Estimates for ideal, clean interfaces

Hf(0001) deposited on Mo3Ge(100); surrogate r2SCAN+rVV10; work of separation 4.37 J/m²
Pm-3m MgAu(100) on P-3m1 MgBr2(0001); surrogate r2SCAN+rVV10 (remark: this method failed a lab check: work of separation); work of separation 0.28 J/m²
NbO(110) deposited on Si2CN4(100); surrogate r2SCAN+rVV10 (remark: this method failed a lab check: work of separation); work of separation 1.75 J/m²
FeP2(010) deposited on LaLuO3(100); surrogate r2SCAN+rVV10; work of separation 1.14 J/m²
P6/mmm MgB2(10-11) on P-6m2 ZrTe(10-10); surrogate r2SCAN+rVV10; work of separation 0.71 J/m²
I4/mmm ZrAl3(001) on P63/mmc Nb4AlC3(0001); surrogate r2SCAN+rVV10; work of separation 4.4 J/m²
Co2MnAl(110) deposited on AuBr(001); surrogate r2SCAN+rVV10 (remark: this method failed a lab check: work of separation); work of separation 0.82 J/m²
Fm-3m Al(100) on Pm-3m TbMg(110); surrogate r2SCAN+rVV10; work of separation 1.94 J/m²